Crystal & Space group & System & Theory & Remark & Result \\
\hline
monoclinic TlMnCl4 & C2/c & - & ML-r2SCAN+U+rVV10 & - & hole mass 1.82 m_e \\
rhombohedral Ti5CN4 & R-3m & neutral nitrogen vacancy, N-rich & ML-DFT-r2SCAN & - & defect formation energy 2.87 eV \\
monoclinic potassium tetraiodozincate (K2ZnI4) & P21/m & - & ML-DFT-HSE06 & - & electronic permittivity 3.30 \\
triclinic AlGaSn4O11 & P-1 & - & ML-r2SCAN+rVV10 & - & estimated band gap 2.26 eV \\
orthorhombic osmium sesquisilicide (Os2Si3) & Pbcn & aluminum-on-silicon substitution, in the growth that favours it most & ML-r2SCAN with HSE06 band edges & further charges may be stable & formation energy with Fermi level in mid gap 0.28 eV \\
monoclinic BiIBr4 & C2/c & - & ML-r2SCAN+rVV10 & - & energy of formation -0.51 eV/atom \\
Ga3ScN4 & Cm & - & ML-r2SCANh & without LO-TO splitting & top optical phonon 708 cm-1 \\
Mg5Ga2 contact to ZnO(0001) & - & - & ML-r2SCAN with HSE06 band edges & this method failed a lab check & electron barrier -0.48 eV \\
triclinic Ba2PdMoTe4 & P1 & - & ML-DFT-r2SCAN & - & estimated band gap 0.10 eV \\
cubic Ti3NAu & Pm-3m & (210)-oriented surface & ML-r2SCAN+rVV10 & - & surface energy 2.71 J/m2 \\
orthorhombic Bi3AuSe2 & Cmmm & - & ML-DFT-HSE06 & - & estimated band gap 0.00 eV \\
monoclinic AgNb3O8 & P21/c & - & ML-r2SCANh & - & static permittivity 33.1 \\
Fe2GaAl6 & C2/m & - & ML-DFT-r2SCAN & - & plasma frequency 2.65 eV \\
In0.375Al0.625As0.625P0.375/In0.5Ga0.5P on GaAs(001) & - & - & ML-HSE06 with spin–orbit coupling & this method failed a lab check & hole barrier from the first layer into the second 0.08 eV \\
junction between β-In0.25Ga1.75O3 and β-Al0.75In0.5Ga0.75O3 on β-Al0.25Ga1.75O3(−201) & - & - & an ML model of a dielectric-dependent hybrid with spin–orbit coupling & this method failed a lab check & electron barrier from the first layer into the second 0.23 eV \\
monoclinic CsRb5Cl6 & C2/m & - & ML-r2SCAN+rVV10 & - & mean electron mass 0.42 m_e \\
orthorhombic MnAsO3 & Pnma & - & ML-r2SCAN+U & - & energy of formation -1.66 eV/atom \\
Cu2Au3 & C2/m & (110) surface & ML-DFT-r2SCAN & - & surface energy 1.15 J/m2 \\
monoclinic Sr3Pd4Rh2 & C2/m & - & ML-DFT-r2SCAN & - & bulk modulus 79 GPa \\
junction between ZnSe0.5Te0.5 and CdS on GaAs(001) & - & - & ML-HSE06 with spin–orbit coupling & this method failed a lab check & electron barrier from the first layer into the second -1.11 eV \\
tetragonal neptunium pentachloride (NpCl5) & I4/m & - & ML-r2SCAN+rVV10 & - & energy of formation -1.84 eV/atom \\
Mo(110) on Al-terminated AlB2(0001) & - & - & ML-r2SCAN+rVV10 & this method failed a lab check & work of separation 4.40 J/m² \\
trigonal SrInSnH & P3m1 & (10-12)-oriented surface & ML-r2SCAN+rVV10 & - & ionization energy 4.04 eV \\
monoclinic O4Sn2Ge5 & P2/m & - & ML-DFT-r2SCAN & - & plasma frequency 3.15 eV \\
Ta2O5-WO3 glass (molar ratio 47.1:52.9) & - & - & ML-r2SCAN+rVV10 & a learned potential made the glass & formation energy -2.71 eV/atom \\
WSe2 & R3m & Nb on W's site & ML-r2SCAN+rVV10 with HSE06 band edges & further charges may be stable & transition level above valence band (0/-1) 0.07 eV \\
monoclinic Sr15Al22Zn33 & P2/m & - & ML-DFT-r2SCAN & - & phonon-limited resistivity at 300 K 49 μΩ cm \\
C2/m AlWO4(20-1) on Pmc21 AlGaN2(100) [wurtzite (11-20)] & - & - & ML-r2SCAN+rVV10 & this method failed a lab check & work of separation 1.08 J/m² \\
Si0.59Ca0.34B0.07O0.78N0.56 glass & - & - & ML-r2SCAN with HSE06's shift & a learned potential made the glass; this method failed a lab check & estimated Tauc gap 5.13 eV \\
Hf3Zn3N & Fd-3m & - & ML-DFT-r2SCAN & - & phonon-limited resistivity at 300 K 127 μΩ cm \\
Se84Sb16 glass & - & - & an ML model of a learned potential & - & density 4.61 g/cm³ \\
monoclinic K2CoMn3O8 & C2/m & - & ML-r2SCAN+U & - & energy of formation -1.85 eV/atom \\